At the ML-r²SCAN+rVV10 level, amorphous W₂₆Sb₂₁Te₁₅Se₃₈ (at.%) (remark: a learned potential made the glass) shows a modulus of elasticity of 37.9 GPa.

According to ML-r2SCAN meta-GGA, a neutral S vacancy in Hf3Ti3Mn2S8 (P2/m) (S-rich) has an energy of formation of 3.67 eV.

According to ML-r²SCAN+rVV10 with HSE06 band edges, orthorhombic BiVO₄ (010) with a hexagonal Nb₂AlC (0001) overlayer (remark: this method failed a lab check) has an n-type barrier height of 0.42 eV.

According to ML-r²SCAN+rVV10, the 1L-WSi₂N₄/Nb₂CS₂ interface has a work of separation without relaxation of 0.34 J m⁻².